tin niobium fluoride SnNbF6 (P1) by ML-r2SCAN+rVV10 → effective hole mass 11.3 m_0
a-Si28.3Ba7.5O64.2 by ML-DFT-r2SCAN (remark: a learned potential made the glass) → zero-frequency dielectric constant 6.52